These calculated values have been blurred a little, so none is exact

Crystal; Space group; System; Functional; Remark; Result
HfO2; Pca21; Co migration by the interstitial mechanism, polar orthorhombic, charge +3; approximate DFT (r2SCAN); "At the highest saddle the closed shell isn't the lowest electronic state; If the spin changes on the way, to 4 unpaired electrons, the barrier in r2SCAN could be as low as 2.86 eV; If the spin changes on the way, to 4 unpaired electrons, the barrier in HSE06 could be as low as 2.84 eV; If the spin changes on the way, to 2 unpaired electrons, the barrier in r2SCAN in the smaller cell could be as low as 3.11 eV"; migration energy along [0 0 1] 3.75 eV
diamond-cubic silicon; -; Vac_Si-mediated Sb_Si diffusion, q = +1; approximate DFT (r2SCAN); -; three-dimensional migration energy 1.38 eV
wurtzite gallium nitride; -; pair made of carbon on the nitrogen site and aluminum on the gallium site (C_N–Al_Ga); approximate hybrid DFT (HSE06); -; (3+/0) defect level above the top of the valence band -0.15 eV